Estimates, from a fitted model

# ML-estimated shear wave velocity [km s⁻¹]; ML-estimated bulk modulus K [GPa]; ML-estimated atomic volume [Å³ per atom]; ML-estimated indentation hardness [GPa]; ML-estimated formation energy [eV/atom]
Zr3GeC2, 4.19 180 15.05 4.12 -1.0
Nd3H8N2Cl11, 1.95 26 18.05 1.16 -1.6
ZnH4CrO6, 2.41 36 10.26 2.55 -1.4
Ba0.92Ni4Sb9.37Sn2.63, 2.38 78 23.5 4.64 -0.31
Hf2Te, 1.99 80 23.2 3.25 -0.66